Surrogate-model predictions

formula & theory & remark & work of separation W_sep [J m-2] \\
\hline
Ag(111) on LiYF4(112) (scheelite structure) & surrogate r²SCAN+rVV10 & this method failed a lab check: a work of adhesion's change between two substrates & 0.37 \\
Cmcm VB(010) on Pm-3m CoGa(110) & surrogate r²SCAN+rVV10 & - & 4.27 \\
cubic CaSe(100)/HfO₂(010) (Pbca) interface & surrogate r²SCAN+rVV10 & - & 0.77 \\
tetragonal AlInP₂(100) [zincblende (110)]/cubic Li₂Te(111) interface & surrogate r²SCAN+rVV10 & - & 0.5 \\
Au(111) on a B-terminated MoB₂(0001) substrate & surrogate r²SCAN+rVV10 & this method has passed no lab check, and failed one on pairs that react & 2.44 \\
monoclinic NbSb₂(001)/β-W(100) interface & surrogate r²SCAN+rVV10 & - & 4.25 \\
B2 YAg(111)/α-Al(111) interface & surrogate r²SCAN+rVV10 & - & 2.19 \\
hexagonal WC(101̄0)/C15 NdMg₂(100) interface & surrogate r²SCAN+rVV10 & - & 3.29 \\
Pb(001) on LaScO3(100) (orthorhombic perovskite structure) & surrogate r²SCAN+rVV10 & this method failed a lab check: a work of adhesion's change between two substrates & 0.57 \\
Pm-3n V3Ge(110) on Fm-3m TiC(100) & surrogate r²SCAN+rVV10 & - & 3.9 \\
rhombohedral HgIn(011̄2)/β-FeSi₂(010) interface & surrogate r²SCAN+rVV10 & this method failed a lab check: work of separation & 1.71 \\
pyrochlore Bi₂Ru₂O₇(110)/orthorhombic CaSO₄(010) interface & surrogate r²SCAN+rVV10 & this method failed a lab check: work of separation & 0.52 \\
CsCl-type ThTe(111)/L12 ScRh₃(111) interface & surrogate r²SCAN+rVV10 & - & 3.85 \\
α-Al(100)/hexagonal LaSeF(101̄0) interface & surrogate r²SCAN+rVV10 & this method failed a lab check: work of separation & 0.43 \\
tetragonal Bi₂O₂Se(112)/wurtz-stannite AgCd₂GaS₄(110) interface & surrogate r²SCAN+rVV10 & - & 0.53 \\
monoclinic MoO₂(101̄)/orthorhombic ScAlN₂(010) [wurtzite (10-10)] interface & surrogate r²SCAN+rVV10 & this method failed a lab check: work of separation & 2.68 \\
hexagonal CuS(0001)/rhombohedral RbNdS₂(0001) interface & surrogate r²SCAN+rVV10 & this method failed a lab check: work of separation & 0.41 \\
cubic LaNi₂(111)/cubic HfRu(110) interface & surrogate r²SCAN+rVV10 & - & 3.13 \\
Bi(0001) on Si2N2O(010) (sinoite structure) & surrogate r²SCAN+rVV10 & this method failed its lab check & 0.43 \\
orthorhombic Ni₂Ge(100)/rhombohedral SrCeN₂(101̄4) interface & surrogate r²SCAN+rVV10 & this method failed a lab check: work of separation & 2.37 \\
rhombohedral Cs₂O(0001)/trigonal Ge₂As₂Te₅(0001) interface & surrogate r²SCAN+rVV10 & - & 0.48 \\
hexagonal Zr₅Si₃(101̄0)/cubic Si(100) interface & surrogate r²SCAN+rVV10 & this method failed a lab check: work of separation & 3.38 \\
tetragonal CuAlSe₂(110)/monoclinic SrNb₂O₆(010) interface & surrogate r²SCAN+rVV10 & - & 0.8 \\
R-3c Ti2O3(11-20) on I4/mmm In(110) & surrogate r²SCAN+rVV10 & - & 0.86 \\
monoclinic Pd₇Se₂(101̄)/rhombohedral KLaO₂(101̄4) interface & surrogate r²SCAN+rVV10 & this method failed a lab check: work of separation & 1.04 \\
Pd(111) on a CdF₂(111) substrate & surrogate r²SCAN+rVV10 & this method failed a lab check: a work of adhesion's change between two substrates & 0.89 \\
Fe(110) on an YSi(111) substrate & surrogate r²SCAN+rVV10 & this method has passed no lab check, and failed one on pairs that react & 3.13 \\
zircon-type TaBO₄(110)/cubic GaN(110) interface & surrogate r²SCAN+rVV10 & - & 1.03 \\
tetragonal CoPt(001)/cubic Si(111) interface & surrogate r²SCAN+rVV10 & this method failed a lab check: work of separation & 4.73 \\
NaCl-type LaBi(100)/cubic GaN(110) interface & surrogate r²SCAN+rVV10 & this method failed a lab check: work of separation & 1.73 \\
α-W(110)/orthorhombic MoO₃(100) interface & surrogate r²SCAN+rVV10 & this method failed a lab check: work of separation & 2.22 \\
P63/mmc Cd(10-10) on P4/mmm NbRu(101) & surrogate r²SCAN+rVV10 & - & 2.73 \\